A fitted model's guesses for real and hypothetical materials (not first-principles results):

| Compound | Method | Remark | Work of separation [J m-2] |
|---|---|---|---|
| two-layer Nb3Br8 | ML-r²SCAN+rVV10 | this method failed a lab check | 0.235 |
| two-layer Nb3SeCl7 | ML-r²SCAN+rVV10 | this method failed a lab check | 0.240 |
| two-layer TaMn2Se3 | ML-r²SCAN+rVV10 | this method failed a lab check | 0.331 |
| two-layer SiAs | ML-r²SCAN+rVV10 | this method failed a lab check | 0.257 |
| two-layer Ta2PtSe6 | ML-r²SCAN+rVV10 | this method failed a lab check | 0.343 |
| two-layer GaNH3Cl3 | ML-r²SCAN+rVV10 | this method failed a lab check | 0.252 |
| two-layer HfNBr | ML-r²SCAN+rVV10 | this method failed a lab check | 0.254 |
| bilayer ScSe3 | ML-r²SCAN+rVV10 | this method failed a lab check | 0.380 |
| bilayer LiNH3I | ML-r²SCAN+rVV10 | this method failed a lab check | 0.272 |
| two-layer CoCl2 | ML-r²SCAN+rVV10 | this method failed a lab check | 0.207 |
| two-layer Sb2TeS2 | ML-r²SCAN+rVV10 | this method failed a lab check | 0.298 |
| two-layer TaCrS4 | ML-r²SCAN+rVV10 | this method failed a lab check | 0.324 |
| bilayer MnCl2 | ML-r²SCAN+rVV10 | this method failed a lab check | 0.188 |
| two-layer LiPH2O2 | ML-r²SCAN+rVV10 | this method failed a lab check | 0.153 |
| bilayer SnSb2Te4 | ML-r²SCAN+rVV10 | this method failed a lab check | 0.326 |
| two-layer Ni2BiTe2 | ML-r²SCAN+rVV10 | this method failed a lab check | 0.443 |